Compound	Space group	System	Functional	Ionization potential [eV]
Zn2AsN3(100) surface	Cmc2_1	from the bulk band edges	ML-DFT-r2SCAN	5.7